Surrogate-model predictions for possibly hypothetical materials.

With ML-r²SCAN+D3, we obtain for amorphous Ga18Sb60S22 (remark: a learned potential made the glass) a formation energy per atom of -0.19 eV atom⁻¹.
Calculations on Bi₁₂O₂₄Sc₃Y in Pna2₁, no. 33 with ML-r²SCAN+U yield an electron band mass of 0.66 m₀.
Calculations on the potassium tantalate–lead hafnate heterointerface, pseudomorphic on NaTaO₃(001) with an ML model of a dielectric-dependent hybrid+SOC (remark: this method failed a lab check) yield a ΔE_c (PbHfO₃ relative to KTaO₃) of 0.23 eV.
Calculations on amorphous Ta27Sb36Se37 with ML-r²SCAN with HSE06's shift (remark: a learned potential made the glass; this method failed a lab check) yield an estimated Tauc optical gap of 1.36 eV.